Formula & Symmetry & Method & Result \\
\hline
Ca2AlRuO6 & Pmm2 & ML-HSE06 & electronic dielectric constant 5.18 \\
Ag$_{3}$SF & R3, rhombohedral & ML-HSE06 & electronic dielectric constant 5.70 \\
Bi$_{4}$La$_{2}$BrClO$_{8}$ & P$\bar{1}$, triclinic & ML-r2SCAN & r2SCAN electronic dielectric constant 5.02 \\
BeCa$_{9}$Ge$_{6}$P$_{14}$ & Cc, monoclinic & ML-HSE06 & electronic dielectric constant 8.8 \\
ZrBaTeO$_{6}$ & P$\bar{3}$1c, trigonal & ML-r2SCAN & electronic dielectric constant 3.38 \\
Ru-Ga-Al compound RuGaAl & Fdd2, orthorhombic & ML-r2SCAN & electronic dielectric constant 24.1 \\
CaMgGe$_{2}$O$_{6}$ & R$\bar{3}$, rhombohedral & ML-HSE06 & electronic dielectric constant 3.13 \\
silver aluminum telluride & I4/mcm, tetragonal & ML-r2SCAN & electronic dielectric constant 8.7 \\
Cs3Co2SbO6 & Pm-3m & ML-HSE06 & electronic dielectric constant 3.61 \\
MgAg2HgBr6 & P-4 & ML-r2SCAN & r2SCAN electronic dielectric constant 3.89 \\
TiSb$_{2}$O$_{6}$ & C2/m, monoclinic & ML-HSE06, on the structure from r²SCAN+U & electronic dielectric constant 5.21 \\
FeMo$_{2}$S$_{4}$ (iron molybdenum sulfide) & C2/c, monoclinic & ML-r²SCANh & electronic dielectric constant 14.5 \\
BaAgW$_{2}$O$_{8}$ (barium silver tungsten oxide) & P$\bar{1}$, triclinic & ML-r2SCAN & electronic dielectric constant 5.82 \\
As$_{2}$P$_{2}$S$_{5}$ & Pnma, orthorhombic & ML-HSE06, on the structure from r²SCAN+rVV10 & ion-clamped dielectric constant from the HSE06 hybrid functional 5.96 \\
AlSb & P63mc & ML-HSE06, on the structure from r²SCAN+rVV10 & ion-clamped dielectric constant from the HSE06 hybrid functional 9.9 \\
CuNbYSiF$_{12}$ & C2/c, monoclinic & ML-HSE06 & electronic dielectric constant 2.17 \\